Estimates, from a fitted model

Sample: Al0.49Sc0.51N. Known ML-estimated elastic constant C33: 256 GPa.
The room-temperature ML-estimated elastic constant C33 for BeBi is approximately 95 GPa.